Estimates for ideal, clean interfaces

trigonal Ta2N(11-2-1)/tetragonal SrGa4(103) stack by estimated r2SCAN+rVV10 => work of separation 2.23 J m⁻²
TiSi2(010) [Fddd]/tetragonal LiOH(001) stack by estimated r2SCAN+rVV10 (remark: this method failed a lab check: work of separation) => work of separation 0.32 J m⁻²
cubic InAs(110)/tetragonal Cu2CdSnTe4(001) stack by estimated r2SCAN+rVV10 => work of separation 0.43 J m⁻²
V(110) in contact with LiAlO2(100) by estimated r2SCAN+rVV10 (remark: this method failed a lab check: a work of adhesion's change between two substrates) => work of separation 0.87 J m⁻²
cubic ScPd3(100)/orthorhombic Ti6Ge5(010) stack by estimated r2SCAN+rVV10 => work of separation 3.29 J m⁻²
cubic Bi4Ge3O12(100)/cubic CaTe(100) stack by estimated r2SCAN+rVV10 => work of separation 0.81 J m⁻²
orthorhombic Na3AgO2(110)/tetragonal AgGaS2(101) stack by estimated r2SCAN+rVV10 => work of separation 2.01 J m⁻²
cubic Cu(111)/cubic Cr3Si(100) stack by estimated r2SCAN+rVV10 => work of separation 3.7 J m⁻²
hexagonal Os(0001)/tetragonal TiAl(110) stack by estimated r2SCAN+rVV10 => work of separation 4.76 J m⁻²
I-4 Zr3Te(100) on P-3m1 Ta2C(0001) by estimated r2SCAN+rVV10 => work of separation 3.33 J m⁻²
tetragonal FePt(001)/cubic SrHg(110) stack by estimated r2SCAN+rVV10 => work of separation 2.55 J m⁻²
hexagonal V2AlC(0001)/tetragonal NbGa3(101) stack by estimated r2SCAN+rVV10 => work of separation 4.28 J m⁻²
tetragonal VNi3(112)/orthorhombic TlF(001) stack by estimated r2SCAN+rVV10 (remark: this method failed a lab check: work of separation) => work of separation 1.14 J m⁻²
orthorhombic RuB2(001)/trigonal Sc2C(10-10) stack by estimated r2SCAN+rVV10 => work of separation 3.46 J m⁻²
orthorhombic Cu2GeTe3(010)/cubic ZnGa2O4(110) stack by estimated r2SCAN+rVV10 (remark: this method failed a lab check: work of separation) => work of separation 0.9 J m⁻²
tetragonal FePt(100)/tetragonal Mo2B(211) stack by estimated r2SCAN+rVV10 => work of separation 4.83 J m⁻²
cubic Ag(110)/cubic Sc4C3(110) stack by estimated r2SCAN+rVV10 (remark: this method failed a lab check: work of separation) => work of separation 1.79 J m⁻²
tetragonal In(110)/tetragonal AuBr(001) stack by estimated r2SCAN+rVV10 (remark: this method failed a lab check: work of separation) => work of separation 0.3 J m⁻²
cubic Au(111)/cubic Rb2TeCl6(111) stack by estimated r2SCAN+rVV10 (remark: this method failed a lab check: work of separation) => work of separation 0.36 J m⁻²
P4/mmm TiAl(001) on R-3m NaYS2(0001) by estimated r2SCAN+rVV10 (remark: this method failed a lab check: work of separation) => work of separation 0.28 J m⁻²
CuPd(110) on Y-ended YB2(0001) (aluminium diboride structure) by estimated r2SCAN+rVV10 (remark: this method has passed no lab check, and failed one on pairs that react) => work of separation 3.64 J m⁻²
tetragonal MoSi2(001)/cubic AlP(111)B stack by estimated r2SCAN+rVV10 (remark: this method failed a lab check: work of separation) => work of separation 1.55 J m⁻²
hexagonal MoC(10-10)/monoclinic Pd7Se2(001) stack by estimated r2SCAN+rVV10 => work of separation 3.22 J m⁻²
P-3m1 PdTe2(0001) on Pbam Y4C5(110) by estimated r2SCAN+rVV10 => work of separation 1.46 J m⁻²